Estimates, from a fitted model

# ML-estimated formation enthalpy [eV/at.]; ML-estimated mean atomic volume [Å³]
CePo -1.43 34.5
UH₈S₈ -0.44 17.21
Cu₄V₄Pu₃O₂₀ -2.35 13.30
Bi₃ZnNp₂ -0.41 29.1
ThTe2Cl12 -1.23 30.4
ThBaF₆ -4.30 15.33
Np₂S₅ -1.55 20.9
Dy2URh2O9 -2.74 12.44
UCe (Cmcm, orthorhombic) -0.04 26.1
UClO₄ -2.39 17.75
HfUO₅ (Pbcm, orthorhombic) -3.45 14.07
In₂U -0.23 25.3
Th₀.₄Sc₀.₆ -0.07 28.0
PuZnO₃ -2.78 12.38
ThNa₈S₈ -1.37 23.2
AcI₃ -1.88 40.7
K4NpO5 -2.39 17.87
AmAs -1.46 25.6
CoUH₂O₅ -2.07 11.30
UBr₂O₈ -0.95 16.05
Pd₂Pu -0.77 18.59
AcIO -3.09 27.3
Y2.93Th0.07Fe5O12 -2.60 11.89
Cs3Li(UO4)2 -2.90 18.29
FPo -1.17 22.3